# Predictions of a model fitted to DFT (not first-principles results)

[ML-r2SCANh] monoclinic GaAl₂P₃ (Cc) (remark: without LO-TO splitting): maximum zone-center phonon frequency (no LO-TO splitting) = 452 cm⁻¹
[ML-DFT (r2SCAN)] orthorhombic Ba₂YCu₄O₈ (Cmmm) (remark: without LO-TO splitting): maximum zone-center phonon frequency (no LO-TO splitting) = 614 cm⁻¹
[ML-r2SCAN+rVV10] monoclinic ordered GeTe₀.₅Se₁.₁₂₅S₀.₃₇₅ (Cm) (remark: without LO-TO splitting): maximum zone-center phonon frequency (no LO-TO splitting) = 385 cm⁻¹
[ML-DFT (r2SCAN)] quadruple perovskite SrCu₃Ti₄O₁₂ (remark: without LO-TO splitting): maximum zone-center phonon frequency (no LO-TO splitting) = 719 cm⁻¹
[ML-r2SCAN+rVV10] tetragonal Na₂HgGeS₄ (I-42m) (remark: without LO-TO splitting): maximum zone-center phonon frequency (no LO-TO splitting) = 387 cm⁻¹
[ML-DFT (r2SCAN)] tetragonal BVO₄ (P4/nbm) (remark: without LO-TO splitting): maximum zone-center phonon frequency (no LO-TO splitting) = 1187 cm⁻¹
[ML-DFT (r2SCAN)] tetragonal Zn₂Si (P4₂/m) (remark: without LO-TO splitting): maximum zone-center phonon frequency (no LO-TO splitting) = 340 cm⁻¹
[ML-DFT (r2SCAN)] cubic Ti₁₂O₂₃(O₂) (F-43c) (remark: without LO-TO splitting): maximum zone-center phonon frequency (no LO-TO splitting) = 899 cm⁻¹